Predictions of a model fitted to DFT for known or invented materials:

ML-r2SCAN run on Ga4P3SeSO11 (P2_1) finished: ε_inf = 3.07
ML-r2SCAN run on Na4Ga3Si3O12Cl (P-43n), (110) surface, from the bulk band edges finished: IP = 7.47 eV
ML-r2SCAN run on amorphous SiO2–In3Sn interface (remark: a learned potential made the glass; this method failed a lab check) finished: WF_eff = 4.02 eV
ML-r²SCAN+rVV10 with HSE06 band edges run on Ba5Nb4O15 (0001) [P-3m1] with a HoRh (111) [Pm-3m] overlayer (remark: this method failed a lab check; 4f levels left out) finished: electron barrier height = 0.32 eV